# Estimates from a network trained on simulations for real and hypothetical materials

Calculations on Fm-3m LaBi(100)/Cm ScAl3N4(010) [wurtzite (11-20)] with ML-r2SCAN+rVV10 (remark: this method failed a lab check) yield a work of interfacial separation of 0.9 J/m². With ML-DFT (r2SCAN), we obtain for B2Ir2Nb (Imm2) an enthalpy of formation of -0.5 eV atom⁻¹. Calculations on Fm-3m CaO(100) on Pm-3m Ni3Si(100), fit 2 with ML-r2SCAN+rVV10 (remark: this method failed a lab check) yield a work of interfacial separation of 1.6 J/m². Calculations on CuZn(110)/Sr-ended SrZrO3(010) with ML-r2SCAN+rVV10 with HSE06 band edges yield a Schottky barrier height for electrons of 2.1 eV. Calculations on an isolated Ge solute atom in fcc copper with ML-DFT (r2SCAN) yield a heat of solution with respect to the pure elemental solute of 0.1 eV. Calculations on Cu2HfP4Pd2Ti2 (Pm) with ML-hybrid DFT (HSE06) yield a predicted band gap of 0.0 eV. With ML-DFT (r2SCAN), we obtain for Li6MoN4 (P42/nmc) a high-frequency relative permittivity of 4.7. With ML-r2SCAN+rVV10, we obtain for a (102) slab of GeNa2S4Zn (I-4) an E_surf of 0.5 J/m². With ML-r2SCAN+U, we obtain for Mo2O8RuTl (Pnma) a predicted band gap of 0.6 eV. Calculations on LaY2In (Fm-3m) with ML-DFT (r2SCAN) yield an electrical resistivity at 300 K of 77 μΩ cm. With ML-DFT (r2SCAN), we obtain for amorphous Ni58La42 oxynitride with 44% N (remark: a learned potential made the glass) a static dielectric constant of 22. With an ML model of a learned potential, we obtain for amorphous Ti48La40Si12 oxide a mass density (ρ) of 5.0 g cm⁻³. With ML-hybrid DFT (HSE06), we obtain for a (001) slab of rhodium vanadate (C2/m) (from the bulk band edges) a VBM depth below vacuum of 7.3 eV. With ML-r2SCAN+rVV10, we obtain for Bi4H22C31N6O10 (P21/c) an effective mass of a hole (m*h) of 4 m_e. With ML-HSE06 + spin-orbit coupling, we obtain for the Cd0.5625Hg0.4375Te/ZnTe heterojunction, (001) orientation, at the in-plane lattice constant of CdTe (remark: this method failed a lab check) a valence band offset Ev(Hg0.4375Cd0.5625Te) − Ev(ZnTe) of 0.0 eV. With ML-r2SCAN+rVV10, we obtain for Fm-3m LaBi(100)/I4/m Ba2CaWO6(112) (remark: this method failed a lab check) a work of interfacial separation of 1.0 J/m². With ML-DFT (r2SCAN), we obtain for a (130) slab of Ge3Lu2 (Cmce) an E_surf of 1.0 J/m². Calculations on Ga(OF2)(PF6) (P21/m) with ML-r2SCAN+rVV10 yield a B0 of 23 GPa. Calculations on AuF6Y (Cmcm) with ML-DFT (r2SCAN) yield an electron effective mass m* of 4 m_e. With ML-DFT (r2SCAN), we obtain for Bi12Ga3HgP3Se7 (P2/m) a B0 of 26 GPa. Calculations on Mo(110)/WO3(−101) with ML-r2SCAN+rVV10 (remark: this method failed a lab check) yield a work of separation (WoS) of 1.7 J/m². With ML-DFT (r2SCAN), we obtain for La0.45Si0.4Sc0.1Ta0.05O1.75 glass (remark: a learned potential made the glass) a predicted electronic gap counting tail states of 4.4 eV. Calculations on a missing silver atom in Ag4Na2S3 (C2/m) with ML-r2SCAN with HSE06 band edges (remark: further charges may be stable) yield an E(0/1-) - E_VBM of 0.0 eV. With ML-DFT (r2SCAN), we obtain for S in Cu at 500 K a GB segregation free energy of -1.0 eV.